| Compound | Space group | Method | Effective mass of electrons [m₀] |
|---|---|---|---|
| TaH<sub>6</sub>C<sub>2</sub>O<sub>2</sub>Br<sub>3</sub> | P-1, No. 2 | ML-r2SCAN+rVV10 | 15 |